Estimated by a model fitted to DFT

## trigonal SrMg2N2(0001)/silicon carbide (110) [F-43m]
ML-predicted r2SCAN+rVV10 results
work of separation: 2.37 J/m²

## tetragonal zirconium monosulfide (001)/trigonal calcium magnesium nitride (0001)
ML-predicted r2SCAN+rVV10 results
remark: this method failed a lab check: work of separation
work of separation: 0.58 J/m²

## P-3m1 Ta2C(01-11) on Fm-3m Cu(111)
ML-predicted r2SCAN+rVV10 results
work of separation: 3.4 J/m²

## hexagonal magnesium(0001)/cubic hafnium nitride (100)
ML-predicted r2SCAN+rVV10 results
work of separation: 1.34 J/m²